Machine-learning estimates, not calculations

[estimated r2SCAN+rVV10] MgCu2-type YPt₂(110) on top of α-V₃S(100): work of separation = 3.29 J/m²
[estimated r2SCAN+rVV10] L12 ThRh₃(100) on top of hexagonal CdS(101̄0) (remark: this method failed a lab check: work of separation): work of separation = 2.42 J/m²